ML-r²SCAN+rVV10 predicts that Ba$_{3}$SrSi$_{2}$Ni$_{2}$Au$_{2}$ [Pmm2] has a bulk modulus of 44.0 GPa. ML-r²SCAN+rVV10 gives Cu$_{2}$CaO$_{3}$ [Pmmn] a bulk modulus of 97 GPa.